Surrogate-model predictions for possibly hypothetical materials

R-3m KPrTe2(0001) on Fm-3m SrSe(100) / ML-r2SCAN+rVV10 with HSE06 band edges (remark: 4f levels left out) / VBO (KPrTe2 − SrSe) 2.12 eV
SiO2(100) (P4_12_12) on top of MoO3(100) / ML-r2SCAN+rVV10 with HSE06 band edges / VBO (SiO2 − MoO3) 0.22 eV
R-3 CaPtF6(01-12) on Fd-3m Si(110), fit 4 / ML-r2SCAN+rVV10 with HSE06 band edges / VBO (CaPtF6 − Si) -3.18 eV
ZrSiO4(110) on top of GaP(110) / ML-r2SCAN+rVV10 with HSE06 band edges / VBO (ZrSiO4 − GaP) -3.73 eV
P-3m1 CaO2H2(0001) on P21/m ZrSe3(001) / ML-r2SCAN+rVV10 with HSE06 band edges / VBO (CaO2H2 − ZrSe3) -0.42 eV
Fm-3m Rb2PtCl6(110) on P3121 Te(10-10) / ML-r2SCAN+rVV10 with HSE06 band edges / VBO (Rb2PtCl6 − Te) -2.78 eV
Fm-3m NaF(100) on F-43m InAs(110) / ML-r2SCAN+rVV10 with HSE06 band edges / VBO (NaF − InAs) -4.74 eV
LaTaO4(001) on top of AgSbF6(110) / ML-r2SCAN+rVV10 with HSE06 band edges / VBO (LaTaO4 − AgSbF6) 0.49 eV
BaSiN2(010) on top of SrSnO3(010) / ML-r2SCAN+rVV10 with HSE06 band edges / VBO (BaSiN2 − SrSnO3) 2.23 eV
Bi2GeO5(100) on top of GaP(110) / ML-r2SCAN+rVV10 with HSE06 band edges / VBO (Bi2GeO5 − GaP) -2.31 eV
hexagonal CuI(11-20) on top of CuAlS2(101) / ML-r2SCAN+rVV10 with HSE06 band edges / VBO (CuI − CuAlS2) 0.48 eV
P4/nmm LaCuOSe(102) on P63/mmc MoTe2(0001) / ML-r2SCAN+rVV10 with HSE06 band edges / VBO (LaCuOSe − MoTe2) 0.49 eV
RbBr(110) on top of LuPO4(100) / ML-r2SCAN+rVV10 with HSE06 band edges / VBO (RbBr − LuPO4) 1.20 eV
NbFeSb(100) on top of LiF(100) / ML-r2SCAN+rVV10 with HSE06 band edges / VBO (NbFeSb − LiF) 5.64 eV
Na2S(110) on top of YOF(0001) / ML-r2SCAN+rVV10 with HSE06 band edges / VBO (Na2S − YOF) 1.92 eV
cubic SrZrO3(100) on top of ScAl3C3(10-14) / ML-r2SCAN+rVV10 with HSE06 band edges / VBO (SrZrO3 − ScAl3C3) -3.29 eV
GaAs(110) on top of CdCN2(01-12), lattice match 2 / ML-r2SCAN+rVV10 with HSE06 band edges / VBO (GaAs − CdCN2) 1.42 eV
CaS(100) on top of Na2Se(111) / ML-r2SCAN+rVV10 with HSE06 band edges / VBO (CaS − Na2Se) -0.24 eV
Pnma PbCl2(001) on Pa-3 SrN2O6(110) / ML-r2SCAN+rVV10 with HSE06 band edges / VBO (PbCl2 − SrN2O6) 1.74 eV
Cmc21 Ag5SbS4(010) on P63/mmc WSe2(0001), fit 2 / ML-r2SCAN+rVV10 with HSE06 band edges / VBO (Ag5SbS4 − WSe2) -1.09 eV
GaP(110) on top of BP(100) / ML-r2SCAN+rVV10 with HSE06 band edges / VBO (GaP − BP) -0.26 eV
RbTbS2(0001) on top of Cu2SnS3(010) / ML-r2SCAN+rVV10 with HSE06 band edges (remark: 4f levels left out) / VBO (RbTbS2 − Cu2SnS3) 0.35 eV
BaPdS2(010) on top of GaS(0001) / ML-r2SCAN+rVV10 with HSE06 band edges / VBO (BaPdS2 − GaS) 1.43 eV
MgGeAs2(001) on top of CaMg2Sb2(10-11) / ML-r2SCAN+rVV10 with HSE06 band edges / VBO (MgGeAs2 − CaMg2Sb2) -0.33 eV
MgO2H2(0001) on top of orthorhombic CsPbBr3(010) / ML-r2SCAN+rVV10 with HSE06 band edges / VBO (MgO2H2 − CsPbBr3) -0.97 eV
CaNb2O6(010) on top of ZnO(11-20) / ML-r2SCAN+rVV10 with HSE06 band edges / VBO (CaNb2O6 − ZnO) -0.98 eV
AgAlSe2(101) on top of CuInSe2(110) / ML-r2SCAN+rVV10 with HSE06 band edges / VBO (AgAlSe2 − CuInSe2) -0.61 eV
hexagonal BN(0001) on top of Cu2MgSiS4(010), lattice match 2 / ML-r2SCAN+rVV10 with HSE06 band edges / VBO (BN − Cu2MgSiS4) -0.72 eV
PtF4(010) on top of Ag2GeS3(010) / ML-r2SCAN+rVV10 with HSE06 band edges / VBO (PtF4 − Ag2GeS3) -1.63 eV
Ca2GeO4(101) on top of Ba2SnO4(001) / ML-r2SCAN+rVV10 with HSE06 band edges / VBO (Ca2GeO4 − Ba2SnO4) -0.89 eV
RbHoO2(0001) on top of MgCl2(0001) / ML-r2SCAN+rVV10 with HSE06 band edges (remark: 4f levels left out) / VBO (RbHoO2 − MgCl2) 6.09 eV
Ia-3 Lu2O3(100) on F-43m YPtSb(110) / ML-r2SCAN+rVV10 with HSE06 band edges / VBO (Lu2O3 − YPtSb) -3.96 eV